Values estimated by a neural network:

Formula; Space group; Method; Plasma frequency ωp [eV]
Pd₄AuB; C2/c, monoclinic; ML-r2SCAN; 4.84
YMg4Pd; Pmma; ML-r2SCAN; 3.91